Values estimated by a neural network for known or invented materials (not calculations):

| formula | space group | method | lowest plasma frequency ωp [eV] |
|---|---|---|---|
| Y2Au3PdAl4 | P-4m2 | ML-r²SCAN | 4.18 |